These calculated values have been blurred a little, so none is exact.

Going by approximate r2SCAN+rVV10 with HSE06 band edges, the valence offset (film less substrate) for the orthorhombic Zn2SnO4(001) [spinel (100)]/tetragonal Bi2O2Se(101) interface should be -1.13 eV.
[approximate r2SCAN+rVV10 with HSE06 band edges] The hole barrier from the lower sheet into the upper for WS2 on HgI2 (remark: this method failed a lab check: barrier for holes) is about -0.3 eV.
Property: binding energy (positive if they attract) (between neutral defects); system: Zn on Al's site next to interstitial Cu in α-Al2O3 (R-3c) (remark: Zn_Al–Cu_i can rearrange into a lower defect); approximate DFT-HSE06 value: about 6.9 eV.
The short answer is that the approximate r2SCAN with HSE06 band edges hole barrier for 3C-SiC(100) with a ZrRu overlayer (remark: this method failed its lab check) is 1.9 eV.
What does approximate DFT-r2SCAN give for the unrelaxed work of separation of ZrO2 with a crystalline Mo3WC4 overlayer, interfacial oxygen 7 nm⁻² (remark: a learned potential made the glass)? 3.1 J/m².
The approximate r2SCAN (VASP, relaxed, k points: 6) shift of the electron barrier for Si0.5Ge0.5 contacted by amorphous Ti0.33(Si,Ge)0.67 (sample 4) with Al in place of Ge at site 3 of plane 5 (neighboring atoms: 1 Ge, 3 Si) is 0.83 eV.
Entry for the orthorhombic Sr2Ge(010)/orthorhombic SrSi6N8(010) interface: approximate r2SCAN+rVV10 with HSE06 band edges valence offset (film less substrate) = about 1.9 eV.
The approximate DFT-r2SCAN number for the top of the highest hop in which the guest moves of vacancy-mediated W diffusion on the Ni sublattice in fcc nickel is 1.28 eV.
